Estimated by a model fitted to DFT

According to surrogate hybrid DFT (HSE06), Cl migration by the vacancy mechanism in SiC (F-43m) (3C, on Si's site, paired with a vacancy of Si, charge +1) has a migration barrier of 5.9 eV.